According to ML-r²SCAN+rVV10, amorphous Mo79B21 oxide (remark: a learned potential made the glass) has a Young's modulus of 40 GPa.
At the ML-r²SCAN+rVV10 level, amorphous Zn45Pd25W18Mg12 oxide (remark: a learned potential made the glass) shows a Young's modulus of 73 GPa.
At the ML-r²SCAN+rVV10 level, a-B0.41N0.33Si0.26 (ρ = 2.561 g/cm³) (remark: a learned potential made the glass) shows a Young's modulus of 202 GPa.
At the ML-r²SCAN+rVV10 level, amorphous Si63Al29Ni8 oxide (remark: a learned potential made the glass) shows a Young's modulus of 78 GPa.